Estimated by a model fitted to DFT

According to ML-estimated r²SCAN+rVV10, I41md NbP(001) on I-42d CdSnP2(100) (remark: this method failed a lab check: work of separation) has a work per unit area to separate the interface into two free surfaces of 2.62 J/m².